Predictions of a model fitted to DFT for known or invented materials (not calculations)

rhombohedral Sn2Ge2Sb5 (#166)
functional: ML-r2SCAN+rVV10
estimated bandgap energy: 0.00 eV

MgPt2Si2 (C2/m)
functional: ML-DFT-r2SCAN
estimated bandgap energy: 0.00 eV

NdPtAs (P63/mmc)
functional: ML-DFT-r2SCAN
remark: 4f levels left out
estimated bandgap energy: 0.00 eV

DyAl2N2 (P-3m1)
functional: ML-DFT-r2SCAN
remark: 4f levels left out
estimated bandgap energy: 0.00 eV